The following values are all machine-learning estimates of the named functional's results, rather than calculations or measurements. Some random noise has been added.

The surrogate HSE06 result for the binding energy (energy released when two neutral defects form a neutral pair) of SiGe containing W at a site normally held by Si and the Pd_Si substitutional defect as nearest neighbours is 0.2 eV.
We consider a pair of adjacent defects in germanium comprising the Hf-on-Ge substitution and interstitial Zr (remark: all defects neutral), for which the surrogate HSE06 pair binding energy is about 1.4 eV.
For the Ag-on-Si substitution in the first coordination shell of substitutional Y on the Si site in silicon (remark: all defects neutral), surrogate HSE06 gives the pairwise binding energy as about 2.04 eV.
Our surrogate HSE06 estimate of the trapping energy (energy released when the neutral cluster binds one more neutral interstitial) for a monovacancy with four B substituted in its first shell in Ge (Fd-3m) after capturing an extra Pd atom between lattice sites is 2.5 eV.
If surrogate HSE06 is used for a single Al interstitial and a single Hf atom replacing Si on neighbouring sites in SiGe, the resulting defect-pair binding energy (all species neutral, positive for attraction) is 3.0 eV.
The entry for a vacant site bordered by three N and one As in substitutional positions in Si (Fd-3m) records the surrogate HSE06 vacancy-dopant cluster binding energy (amount by which the neutral cluster lies below all its isolated neutral parts) as 9.2 eV.
Method: surrogate HSE06; property: interstitial trapping energy; structure: interstitial Hf added to the vacancy-dopant cluster P4V in Si (remark: all defects neutral); value: 2.13 eV.
Property: pair binding strength (energy by which the neutral pair lies below its separate neutral constituents); system: a substitutional Au atom adjacent to an interstitial Nb atom in silicon; surrogate HSE06 value: about 1.9 eV.
For reference, the surrogate HSE06 pairing energy (isolated neutral defects minus neutral pair, positive if bound) for O at a site normally held by Ge and an interstitial Ta atom side by side in germanium is 2.87 eV.
Property: defect-pair binding energy; system: the 1NN complex of substitutional Re with As on the Ge sublattice in Ge (Fd-3m) (remark: all defects neutral); surrogate HSE06 value: 1.3 eV.
Estimated binding energy for the nearest-neighbour configuration of substitutional N on the Ge site and one Li atom in an interstitial position in SiGe, ordered as zinc blende (the real alloy is random) (remark: all defects neutral) (surrogate HSE06): 1.0 eV.
We consider the dopant-decorated vacancy Be3V in silicon (remark: all defects neutral), for which the surrogate HSE06 total binding energy is 4.4 eV.
Method: surrogate HSE06; property: neutral-interstitial binding energy; structure: the complex formed when F at an interstitial site joins a vacancy decorated with two In on adjacent substitutional sites in silicon; value: about 2.60 eV.
Checked the surrogate HSE06 binding energy (drop in energy from two distant neutral defects to one neutral pair) for SiGe (F-43m) containing the Ru_i defect and O on the Ge sublattice as nearest neighbours and got 2.5 eV.
The value we adopt for the surrogate HSE06 defect-pair binding energy (all species neutral, positive for attraction) of a single Zn interstitial and a single H interstitial on neighbouring sites in SiGe, ordered as zinc blende (the real alloy is random) is 1.1 eV.
The binding energy (drop in energy from two distant neutral defects to one neutral pair) that surrogate HSE06 assigns to a complex of Li on the Si sublattice and one C atom in an interstitial position at nearest-neighbour separation in SiGe, ordered as zinc blende (the real alloy is random) is about 2.15 eV.
What does surrogate HSE06 give for the pair binding strength (energy by which the neutral pair lies below its separate neutral constituents) of a pair of adjacent defects in SiGe, ordered as zinc blende (the real alloy is random) comprising one F atom in an interstitial position and the Co_i defect? 0.8 eV.
